Surrogate-model predictions for materials that may not exist (not first-principles results):

Bi2O2Se(112)/WSi2(001) interface by ML-r2SCAN+rVV10 (remark: this method failed a lab check) => interfacial work of separation 1.7 J/m2
hexagonal GaVTiN (P6_3mc) by ML-r²SCAN => E_f -1.1 eV atom⁻¹
tetragonal OCoC (P4_2/mmc), (101) face by ML-r²SCAN => E_surf 0.5 J/m2
NaAg3O4 (P21/c), F on O's site by ML-HSE (remark: further charges may be stable) => (0/+1) level relative to the valence band maximum 0.8 eV
orthorhombic MgS (Pnma), sulfur–magnesium anti-site defect pair, charge: 0 by ML-r2SCAN+rVV10 => formation energy of a close antisite pair 6.3 eV
crystalline MoNb on a-HfO2 by ML-r²SCAN (remark: a learned potential made the glass) => ideal work of separation with unrelaxed surfaces 2.6 J/m2
CrGa2 (P4/nmm) by ML-PBEsol + SOC => intrinsic resistivity at 300 K 43 uOhm cm
monoclinic HgTa2Li7NaTe8Se2 (Pm) by ML-HSE => high-frequency dielectric constant 5.1
NaCl-type GdS by ML-r2SCAN+rVV10 => shear modulus μ 50 GPa
tetragonal Be5Rh6Ni5 (P4/mmm) by ML-r²SCAN => shear modulus μ 108 GPa
amorphous Mg52Al25Si23 oxide by an ML model of a learned potential => mass density 2.8 g/cm3
cubic W (Im-3m), dilute-limit Pt incorporation by ML-r²SCAN => heat of solution with respect to the pure elemental solute 0.9 eV
ZrGe on CdZnTe2(110) by ML-r²SCAN => interfacial energy per unit area (γ_int) 0.7 J/m2
orthorhombic YBaLiO3 (Cmcm) by ML-HSE => predicted bandgap energy 4.6 eV
Ta(110) on Y2SiO5(−111) (X2 oxyorthosilicate structure) by ML-r2SCAN+rVV10 with HSE06 band edges => n-type Schottky barrier 2.3 eV
Tc3Ti on amorphous SiO2 by ML-r²SCAN (remark: a learned potential made the glass; this method failed a lab check) => effective work function (EWF) 4.1 eV